Neural-network predictions for known or invented materials:

With ML-DFT-r2SCAN, we obtain for Cs2Pb(RuO3)2 [R-3m] an electron mass (in the ab plane) of 5.9 m_e. With ML-DFT-r2SCAN, we obtain for Ga7P8Sb [F-43m] a largest longitudinal g of 16 mV m/N. Calculations on SbPO2F6 [P-1] with ML-r2SCAN+rVV10 yield a density of 3.68 g/cm³. Calculations on CoLuOY4 [Cmcm] with ML-DFT-r2SCAN yield an absorption of a small sphere in water (700 to 1350 nm) of 6.11 μm²/μm³. Calculations on AsNi4P3Sr2 [P-4m2] with ML-DFT-r2SCAN yield a colour CIELAB (L*) of 72.7. Calculations on sodium disilicate (Na2Si2O5) [P21] (T = 300 K) with ML-DFT-r2SCAN yield a four phonon percent of heat carrying phonons scattering of 15.0. Calculations on potassium tetrafluoronickelate (K2NiF4) [I4/mmm] with ML-r2SCAN+U shifted to the HSE06 gap yield a refractive index at long wavelengths of 1.452. Calculations on Sc2Se2O [Immm] with ML-r2SCAN+rVV10 yield a gap slope with pressure of -38 meV/GPa. Calculations on MgSmNiFeO6 [P1] with ML-r2SCAN+U (remark: 4f moments left out) yield a lead of parallel spins over the best other order of 20 meV per magnetic atom. With ML-DFT-HSE06, we obtain for a Cr-on-Ge substitution (CrGe) in GeOSr3 [Pm-3m] (remark: further charges may be stable) a transition level below conduction band (+1/0) of 0.45 eV. Calculations on C14H6N2O4 [P-1] with ML-DFT-r2SCAN yield a vibrational free energy (50 K) of 186.6 meV/atom. With ML-r2SCAN+rVV10, we obtain for As2Mg2Sr [P-3m1] a zero point energy of 32.9 meV/atom. Calculations on Rh2Sb2ScZn6 [P2/m] with ML-DFT-r2SCAN yield an interband ε2 (5 eV) of 8.9. With ML-DFT-r2SCAN, we obtain for Au4CuZn5 [P4/mmm] a hydrostatic bulk modulus of 136 GPa. With ML-DFT-r2SCAN, we obtain for GaLaLuSn [F-43m] a cohesive energy of 4.21 eV/atom. With ML-DFT-r2SCAN, we obtain for MgAu6Ga [P31] a cohesive energy with spin-orbit coupling of 3.50 eV/atom.